Calculated results with some random noise added

approximate HSE06 gives a substitutional S impurity at the O site paired with a substitutional C impurity at the O site in monoclinic HfO2 (P21/c) (remark: C_O–S_O(+4) may not be converged; a level of C_O–S_O may be missing) a (+4/+2) transition level below the conduction band of 3.01 eV.